Machine-learning estimates for materials that may not exist (not first-principles results):

Ba3PN in Pnma | ML-DFT (r2SCAN) | E_ZPE: 25 meV per atom